- Pd4Zn [R-3m], interchange of one Zn atom and one Pd atom, charge: 0: ML-r2SCAN+rVV10 energy cost of swapping two nearby atoms 0.3 eV